Estimates, from a fitted model

For each compound: ML-estimated Debye temperature [kelvin]; ML-estimated atomic volume [Å³]; ML-estimated melting point [K]; ML-estimated heat of formation [eV/atom]
RuCo₀.₃₂Au₁.₆₈Si: 265 14.62 1400 -0.16
HfSbRu: 251 19.66 2000 -0.67
Rh3CoGa3: 356 13.70 1400 -0.55
Zr5Sb4: 295 22.1 2100 -0.90
SiW: 491 13.92 2500 -0.24
Mn₀.₉₈Fe₀.₀₂CoGe: 375 12.98 1300 -0.26
Al₄IrSrSi₂: 411 18.42 1600 -0.58
Bi3Cr3K2: 142 27.9 1100 -0.18
Cu₄AuY: 280 14.87 1400 -0.31
AuGe: 182 18.70 680 -0.01
Rh₄Bi₄La₃: 193 23.7 1500 -0.77
CoSrGe₃: 310 19.00 1200 -0.42
Ba₂YMg₀.₁₅Ni₂.₈₅O₆.₈₅ (Pmmm): 378 13.11 1700 -2.35
Mg₁₆NdBa₂: 298 27.4 920 -0.07
Mn2Te2O7 (Fd-3m): 419 12.50 1300 -1.55
Rh₃PdGa₂: 321 13.79 1600 -0.61
BaNiSe2 (P4/nmm): 238 24.4 1500 -1.25
Pd₂AlTa: 207 15.15 1800 -0.59
Ru₂ErGe₂: 290 17.26 2000 -0.66
Au₀.₁₈Pd₀.₈₂Te₂: 206 24.4 980 -0.27
IrTmC: 298 15.09 2300 -0.68
Ir₂In₂Ce: 188 21.1 1700 -0.56
BiEuMg: 190 30.6 1400 -0.79
Ni₄AgYb (F4̄3m): 313 14.06 1500 -0.23